Machine-learning estimates, not calculations

4H-SiC [P6₃mc, hexagonal], Lu-S pair (Lu_C–S_Si)
functional: surrogate HSE
remark: shallow levels aren't counted
transition level above valence band (+1/0): 2.61 eV

monoclinic HfO₂ [P2₁/c, monoclinic], Al-I pair (Al_Hf–I_O)
functional: ML-HSE
remark: shallow levels aren't counted
transition level above valence band (+4/+2): 0.99 eV

wurtzite GaN [P63mc], Mn on Ga's site next to N on Ga's site
functional: ML-estimated HSE
binding energy (positive if they attract) (Mn_Ga(0) + N_Ga(+1) → Mn_Ga–N_Ga(+1)): 0.87 eV

β-Ga₂O₃, In-Zn pair (In_Ga–Zn_Ga)
functional: surrogate HSE
binding energy (positive if they attract) (between neutral defects): 0.03 eV

InP, migration of the I_P–v_P pair, charge state +3
functional: surrogate r²SCAN
migration barrier: 2.44 eV

zinc blende SiGe, Sn-N pair (Sn_Ge–Nᵢ), chemically ordered alloy
functional: ML-estimated HSE
binding energy (positive if they attract) (Fermi level at the valence band's top): 0.19 eV

HfZrO₄ [Pc, monoclinic], Li-W pair (Li_Hf–W_Hf), chemically ordered alloy
functional: ML-predicted HSE
binding energy (positive if they attract) (Li_Hf(-3) + W_Hf(-3) → Li_Hf–W_Hf(-6)): -1.04 eV

tetragonal ZrO₂ [P4₂/nmc, tetragonal], interstitial Al (Alᵢ) diffusion, charge state +1
functional: ML-r²SCAN
migration barrier: 1.8 eV

h-BN, C-Si pair (C_B–Si_B)
functional: ML-estimated HSE
binding energy (positive if they attract) (C_B(0) + Si_B(-1) → C_B–Si_B(-1)): 0.36 eV